Estimated by a model fitted to DFT

Within ML-predicted HSE06, a Cu atom at an interstitial site next to a Fe interstitial in Hf0.5Zr0.5O2 in hafnia's polar orthorhombic form, with Hf and Zr in alternate (001) planes is found to have a defect-pair binding energy for Cu_i(+1) + Fe_i(+2) → Cu_i–Fe_i(+3) of 0.06 eV.
A nearest-neighbor pair of selenium on the oxygen site and a Ba_Al substitution in corundum (Al2O3) was studied in ML-estimated HSE06, where its pair binding energy at total charge +4 equals 2.2 eV.
A nearest-neighbor pair of sulfur on the selenium site and a C_Se substitution in 2H-WSe2 was studied in surrogate HSE06, where its energy lowering upon pairing, C_Se(-1) + S_Se(0) → C_Se–S_Se(-1) equals 0.03 eV.
Within ML-estimated HSE06, substitutional lutetium on the gallium sublattice next to strontium replacing a gallium atom in 3C-GaP is found to have a binding energy with pair and constituents neutral of 0.05 eV.
Y on Ga's site next to Zn on Ga's site in hexagonal GaN was studied in surrogate HSE06, where its binding energy in the neutral charge state equals 0.12 eV.
One Mg atom in place of a host W atom and a single C atom replacing S on neighbouring sites in 2H-WS2 was studied in surrogate HSE06, where its binding energy of the neutral pair equals 1.16 eV.
The nearest-neighbour configuration of Te at a site normally held by O and an interstitial N atom in monoclinic HfO2 was studied in surrogate HSE06, where its complex binding energy, Te_O(+6) + N_i(+2) → Te_O–N_i(+8) equals -1.69 eV.
A nearest-neighbor pair of Mn substituting for Si and La substituting for Si in orthorhombic Si2N2O was studied in estimated HSE06, where its binding energy for E_F pinned at mid-gap equals -0.21 eV.
A complex of a substitutional P dopant and interstitial vanadium in diamond cubic silicon was studied in estimated HSE06, where its Eb for neutral pair from neutral constituents (energy released on pairing) equals 0.51 eV.
Within surrogate HSE06, the S_F-V_Ca complex in CaF2 in Fm-3m is found to have a pair binding energy at total charge 0 of 3.7 eV.
Within ML-predicted HSE06, one Li atom in place of a host Si atom with the Na_i defect as its nearest neighbour in alpha-quartz SiO2 in P3221 is found to have a binding energy for E_F pinned at the conduction band's bottom of 1.52 eV.
Within ML-predicted HSE06, a nearest-neighbor pair of an extra, interstitial Cr atom and a Mg atom occupying a C site in diamond is found to have a binding energy (positive if they attract) (Mg_C(-1) + Cr_i(+1) → Mg_C–Cr_i(0)) of 5.07 eV.